Neural-network predictions for real and hypothetical materials.

| compound | theory | remark | electron barrier [eV] |
|---|---|---|---|
| dicopper antimonide on top of zinc oxide (0001) | ML-r2SCAN with HSE06 band edges | this method failed a lab check | -0.3 |
| trimolybdenum phosphide on top of gallium nitride (0001) | ML-r2SCAN with HSE06 band edges | this method failed a lab check | 0.9 |
| rhenium on top of silicon(100) | ML-r2SCAN with HSE06 band edges | this method failed a lab check | 0.5 |
| AuZn on top of SiGe(110) | ML-r2SCAN with HSE06 band edges | this method failed a lab check | 0.9 |
| ZrIr2 on top of diamond(111) | ML-r2SCAN with HSE06 band edges | this method failed a lab check | 4.1 |
| Ta2AlC on top of silicon(111), with segregated Se | ML-r2SCAN with HSE06 band edges | this method failed a lab check | 0.3 |
| dizirconium silicide on top of aluminum nitride (0001) | ML-r2SCAN with HSE06 band edges | this method failed a lab check | 2.5 |
| LaPd5 on top of Ga2AsP(001) | ML-r2SCAN with HSE06 band edges | this method failed a lab check | 1.2 |
| ScNiGa2 on top of silicon(110), with segregated As | ML-r2SCAN with HSE06 band edges | this method failed a lab check | 0.3 |
| iron arsenide on top of diamond(110) | ML-r2SCAN with HSE06 band edges | this method failed a lab check | 4.1 |
| YAu on top of silicon(100) | ML-r2SCAN with HSE06 band edges | this method failed a lab check | 0.1 |
| Ru2Si on top of zinc selenide (001) | ML-r2SCAN with HSE06 band edges | this method failed a lab check | 1.3 |
| ScRe2 on top of O-terminated diamond(100) | ML-r2SCAN with HSE06 band edges | this method failed a lab check | 3.6 |
| titanium monoboride on top of AlGaN2(0001) | ML-r2SCAN with HSE06 band edges | this method failed a lab check | 1.1 |
| Sn on 3C-SiC(110) | ML-r2SCAN with HSE06 band edges | this method failed a lab check | 0.6 |
| Ti3Au on top of H-terminated diamond(100) | ML-r2SCAN with HSE06 band edges | this method failed a lab check | 4.6 |
| YIr on top of N-terminated diamond(100) | ML-r2SCAN with HSE06 band edges | this method failed a lab check | 3.6 |
| RhIn on Si(001), with segregated B | ML-r2SCAN with HSE06 band edges | this method failed a lab check | 0.7 |
| zirconium dodecaboride on top of α-Ga2O3(0001) | ML-r2SCAN with HSE06 band edges | this method failed a lab check | 0.2 |
| ScPt on top of SiGe(110) | ML-r2SCAN with HSE06 band edges | this method failed a lab check | 0.6 |
| RuZn3 on BeTe(001) | ML-r2SCAN with HSE06 band edges | this method failed a lab check | 1.8 |
| YCu2 on top of SiGe(110) | ML-r2SCAN with HSE06 band edges | this method failed a lab check | 0.6 |
| TaCr2 on InAlAs2(001) | ML-r2SCAN with HSE06 band edges | this method failed a lab check | 0.6 |
| SrVO3 on top of gallium antimonide (100) | ML-r2SCAN with HSE06 band edges | this method failed a lab check | 0.5 |